amorphous silicon-arsenic-sulfur (11 at.% Si, 18 at.% As and 71 at.% S) by an ML model of a learned potential → density 2.26 g/cm³
amorphous Al49As34Y10Ta7 oxynitride with 20% N by an ML model of a learned potential → density 4.17 g/cm³
amorphous Si39Sr38Y23 oxide by an ML model of a learned potential → density 3.95 g/cm³
amorphous Y18.8Al12.2Si9.8O45.6N13.6 by an ML model of a learned potential → density 4.08 g/cm³
amorphous arsenic-antimony-sulfur (6 at.% As, 16 at.% Sb and 78 at.% S) by an ML model of a learned potential → density 3.00 g/cm³
amorphous Al32.5Si4.4Mg2.8O60.3 by an ML model of a learned potential → density 2.85 g/cm³
amorphous As16Ge5Te38Se41 by an ML model of a learned potential → density 4.84 g/cm³
amorphous Si26.7Al10.9O48.1N14.4 by an ML model of a learned potential → density 2.59 g/cm³
amorphous Mg19.9Si15.1Ta2.8La2O60.2 by an ML model of a learned potential → density 3.48 g/cm³
amorphous Ga32.8Al5.8Sc2.9O50.9N7.6 by an ML model of a learned potential → density 4.14 g/cm³
amorphous Si29.5Y3.8Sr1O65.7 by an ML model of a learned potential → density 2.54 g/cm³
amorphous Si15.3Ti11.1Al8.3O65.3 by an ML model of a learned potential → density 2.77 g/cm³
SiO2–La2O3 glass (95.3 mol% SiO2, 4.7 mol% La2O3) by an ML model of a learned potential → density 2.53 g/cm³
amorphous Si74Sc23Ti3 oxide by an ML model of a learned potential → density 2.45 g/cm³
amorphous germanium-arsenic-antimony-selenium (17 at.% Ge, 5 at.% As, 11 at.% Sb and 67 at.% Se) by an ML model of a learned potential → density 4.32 g/cm³
amorphous Ge18As20Si11Se51 by an ML model of a learned potential → density 4.00 g/cm³